Surrogate-model predictions

{"formula": "wurtzite AlN", "sg": "P63mc", "case": "I on N's site next to interstitial Cl", "xc": "ML-estimated HSE06", "binding energy of the complex for neutral defects (positive means attraction) [eV]": 2.14}
{"formula": "alpha-GaN", "case": "Be_i-Va_Ga associate", "xc": "ML-predicted HSE06", "binding energy of the complex for (Va_Ga-Be_i)^-1 formed from Va_Ga^-3 + Be_i^+2 (positive means attraction) [eV]": 5.42}
{"formula": "monoclinic Ga2O3", "case": "Cu_i-Te_O associate", "xc": "ML-predicted HSE06", "binding energy of the complex for neutral defects (positive means attraction) [eV]": 0.43}
{"formula": "InGaZnO4", "sg": "P2/m", "case": "Ge on Zn's site next to W on Ga's site, an ordered alloy", "xc": "surrogate HSE06", "binding energy of the complex for (Ge_Zn-W_Ga)^+5 formed from Ge_Zn^+2 + W_Ga^+3 (positive means attraction) [eV]": -1.65}
{"formula": "theta-Al2O3", "case": "Na_Al-Ga_Al associate", "xc": "estimated HSE06", "binding energy of the complex for neutral defects (positive means attraction) [eV]": 0.01}
{"formula": "HfZrO4", "sg": "Pc, #7", "case": "N_i-F_O associate, ordered alloy structure", "xc": "surrogate HSE06", "binding energy of the complex for Fermi level at the host's own trapped hole's level (positive means attraction) [eV]": -1.08}
{"formula": "m-ZrO2", "case": "pair made of an interstitial vanadium atom and an interstitial Mn atom", "xc": "ML-estimated HSE06", "binding energy of the complex for neutral defects (positive means attraction) [eV]": 0.69}
{"formula": "diamond cubic Si", "case": "pair made of an interstitial vanadium atom and Ge on a lattice site", "xc": "ML-predicted HSE06", "binding energy of the complex for (Ge_Si-vanadium_i)^+2 formed from Ge_Si^0 + vanadium_i^+2 (positive means attraction) [eV]": 0.01}
{"formula": "3C-SiC", "sg": "F-43m", "case": "In on Si's site next to interstitial Li", "xc": "estimated HSE06", "binding energy of the complex for neutral defects (positive means attraction) [eV]": 2.63}
{"formula": "zinc-blende SiGe", "sg": "F-43m", "case": "Ag on Si's site next to Mn on Ge's site, an ordered alloy", "xc": "ML-estimated HSE06", "binding energy of the complex for (Ag_Si-Mn_Ge)^-2 formed from Ag_Si^-2 + Mn_Ge^0 (positive means attraction) [eV]": 0.89}
{"formula": "zinc-blende GaSb", "sg": "F-43m", "case": "O on Sb's site next to interstitial Co", "xc": "surrogate HSE06", "binding energy of the complex for (O_Sb-Co_i)^+2 formed from O_Sb^+1 + Co_i^+1 (positive means attraction) [eV]": 0.03}
{"formula": "sphalerite (ZnS)", "case": "Re_Zn-Fe_Zn associate", "xc": "estimated HSE06", "binding energy of the complex for EF = Ev + Eg/2 (positive means attraction) [eV]": 0.26}
{"formula": "ferroelectric orthorhombic HfO2", "case": "O_i-As_O associate", "xc": "estimated HSE06", "binding energy of the complex for (As_O-O_i)^+3 formed from As_O^+3 + O_i^0 (positive means attraction) [eV]": 3.6}
{"formula": "bixbyite In2O3", "sg": "Ia-3", "case": "Mn on In's site next to interstitial F", "xc": "ML-estimated HSE06", "binding energy of the complex for (Mn_In-F_i)^+1 formed from Mn_In^+1 + F_i^0 (positive means attraction) [eV]": 0.58}
{"formula": "hexagonal La2O3", "sg": "P-3m1", "case": "Te on O's site next to Y on La's site", "xc": "estimated HSE06", "binding energy of the complex for (Te_O-Y_La)^0 formed from Te_O^0 + Y_La^0 (positive means attraction) [eV]": 0.55}
{"formula": "cubic BAs", "sg": "F-43m", "case": "F on As's site next to Ti on B's site", "xc": "ML-estimated HSE06", "binding energy of the complex for neutral defects (positive means attraction) [eV]": 1.99}
{"formula": "ZB GaAs", "case": "Si_As-Na_Ga associate", "xc": "estimated HSE06", "binding energy of the complex for (Na_Ga-Si_As)^-1 formed from Na_Ga^0 + Si_As^-1 (positive means attraction) [eV]": 0.43}
{"formula": "h-BN", "sg": "P63/mmc", "case": "Be on B's site next to interstitial Fe", "xc": "ML-HSE06", "binding energy of the complex for p-type limit, EF = Ev (positive means attraction) [eV]": 2.55}
{"formula": "argutite (GeO2)", "case": "Ca_Ge-As_O associate", "xc": "estimated HSE06", "binding energy of the complex for (As_O-Ca_Ge)^+5 formed from As_O^+5 + Ca_Ge^0 (positive means attraction) [eV]": 4.45}
{"formula": "Si2N2O", "sg": "Cmc2_1, #36", "case": "N_O-Be_Si associate", "xc": "ML-HSE06", "binding energy of the complex for (Be_Si-N_O)^0 formed from Be_Si^0 + N_O^0 (positive means attraction) [eV]": 1.8}
{"formula": "wurtzite ZnO", "case": "Ta_Zn-Si_Zn associate", "xc": "surrogate HSE06", "binding energy of the complex for (Si_Zn-Ta_Zn)^+4 formed from Si_Zn^+2 + Ta_Zn^+2 (positive means attraction) [eV]": -1.68}
{"formula": "zincblende InP", "case": "Y_In-Ba_In associate", "xc": "ML-predicted HSE06", "binding energy of the complex for neutral defects (positive means attraction) [eV]": 0.04}
{"formula": "tetragonal SrTiO3", "sg": "I4/mcm", "case": "P on Sr's site next to interstitial vanadium (V, which isn't a vacancy)", "xc": "ML-predicted HSE06", "binding energy of the complex for (P_Sr-vanadium_i)^+6 formed from P_Sr^+3 + vanadium_i^+3 (positive means attraction) [eV]": 0.49}
{"formula": "zincblende AlAs", "sg": "F-43m, #216", "case": "H_i-C_Al associate", "xc": "ML-HSE06", "binding energy of the complex for neutral defects (positive means attraction) [eV]": 2.96}
{"formula": "β-Si3N4", "case": "Li_Si-Al_Si associate", "xc": "estimated HSE06", "binding energy of the complex for p-type limit, EF = Ev (positive means attraction) [eV]": 0.68}
{"formula": "diamond-cubic Ge", "sg": "Fd-3m", "case": "N on Ge's site next to interstitial Cl", "xc": "ML-estimated HSE06", "binding energy of the complex for (N_Ge-Cl_i)^0 formed from N_Ge^-1 + Cl_i^+1 (positive means attraction) [eV]": 1.91}
{"formula": "2H-WSe2", "sg": "P63/mmc", "case": "Al on W's site next to interstitial O", "xc": "ML-HSE06", "binding energy of the complex for neutral defects (positive means attraction) [eV]": 0.75}
{"formula": "rhombohedral perovskite LaAlO3", "case": "N_i-Si_Al associate", "xc": "estimated HSE06", "binding energy of the complex for (Si_Al-N_i)^+4 formed from Si_Al^+1 + N_i^+3 (positive means attraction) [eV]": -0.04}
{"formula": "anatase TiO2", "case": "Sn_Ti-S_O associate", "xc": "estimated HSE06", "binding energy of the complex for n-type limit, EF = Ec (positive means attraction) [eV]": 0.07}
{"formula": "CaF2", "sg": "Fm-3m", "case": "C on Ca's site next to P on Ca's site", "xc": "estimated HSE06", "binding energy of the complex for (C_Ca-P_Ca)^-3 formed from C_Ca^-2 + P_Ca^-1 (positive means attraction) [eV]": 2.7}